Predictions of a model fitted to DFT for known or invented materials (not calculations).

BeGaAlGeN4 (space group I-4); ML-r²SCAN, quasi-harmonic to first order; r2SCAN-calculated average linear thermal expansivity at T = 300 K: 3.8 ppm/°C
Ca3Ga3PaSi2O14 (space group P321); ML-r2SCAN; average linear thermal expansivity at T = 300 K: 8.0 ppm/°C
Cr9Fe9Se26 (space group P4mm); ML-r2SCAN; average linear thermal expansivity at T = 300 K: 11.2 ppm/°C
Al21O24N5 (space group P312); ML-r²SCAN, quasi-harmonic to first order; r2SCAN-calculated average linear thermal expansivity at T = 300 K: 4.5 ppm/°C
CoGaAl2O6 (space group Pc); ML-r2SCAN; average linear thermal expansivity at T = 300 K: 5.8 ppm/°C
BaRh2Sb2 (space group I4/mmm); ML-r2SCAN; average linear thermal expansivity at T = 300 K: 14.0 ppm/°C
SrMgSi (space group P4/nmm); ML-r²SCAN, quasi-harmonic to first order; r2SCAN-calculated average linear thermal expansivity at T = 300 K: 14.8 ppm/°C
ordered In0.25Ga0.75N (space group Cm); ML-r2SCAN; average linear thermal expansivity at T = 300 K: 4.0 ppm/°C
Ni3Sb (space group I4/mmm); ML-r²SCAN, quasi-harmonic to first order; r2SCAN-calculated average linear thermal expansivity at T = 300 K: 13.3 ppm/°C
Lu4TlS2 (space group I-43m); ML-r²SCAN, quasi-harmonic to first order; r2SCAN-calculated average linear thermal expansivity at T = 300 K: 12.4 ppm/°C
B12Se15N2 (space group R32); ML-r²SCAN, quasi-harmonic to first order; r2SCAN-calculated average linear thermal expansivity at T = 300 K: 9.2 ppm/°C
TlPtSe (space group C2/m); ML-r²SCAN, quasi-harmonic to first order; r2SCAN-calculated average linear thermal expansivity at T = 300 K: 15.5 ppm/°C
CuBe4O5 (space group Ama2); ML-r²SCAN+U; average linear thermal expansivity at T = 300 K: 5.2 ppm/°C
Ti3ZnGa5Ir4 (space group Pc); ML-r²SCAN, quasi-harmonic to first order; r2SCAN-calculated average linear thermal expansivity at T = 300 K: 9.0 ppm/°C
BiCdNpO6 (space group P-31c); ML-r2SCAN; average linear thermal expansivity at T = 300 K: 8.5 ppm/°C
CaTiSi2Se6 (space group R3); ML-r²SCAN+rVV10; average linear thermal expansivity at T = 300 K: 11.0 ppm/°C
CrMoF7 (space group C222_1); ML-r²SCAN+U; average linear thermal expansivity at T = 300 K: 16.7 ppm/°C
Li4AgGa2 (space group I-43d); ML-r²SCAN, quasi-harmonic to first order; r2SCAN-calculated average linear thermal expansivity at T = 300 K: 28.6 ppm/°C
Ta4Li3Si5 (space group Amm2); ML-r²SCAN, quasi-harmonic to first order; r2SCAN-calculated average linear thermal expansivity at T = 300 K: 9.3 ppm/°C
ferrous telluride (space group P6_3mc); ML-r²SCAN+rVV10, quasi-harmonic to first order; r2SCAN-calculated average linear thermal expansivity at T = 300 K: 9.1 ppm/°C
Sr2Sn2Sb5Te7 (space group I-4m2); ML-r²SCAN+rVV10, quasi-harmonic to first order; r2SCAN-calculated average linear thermal expansivity at T = 300 K: 19.1 ppm/°C
TiRe2Ge6 (space group R-3m); ML-r2SCAN; average linear thermal expansivity at T = 300 K: 9.3 ppm/°C
CaBeSi4B2S13 (space group R3m); ML-r²SCAN, quasi-harmonic to first order; r2SCAN-calculated average linear thermal expansivity at T = 300 K: 10.0 ppm/°C
TiNb3Cu5Pd6Au (space group P2); ML-r²SCAN, quasi-harmonic to first order; r2SCAN-calculated average linear thermal expansivity at T = 300 K: 10.9 ppm/°C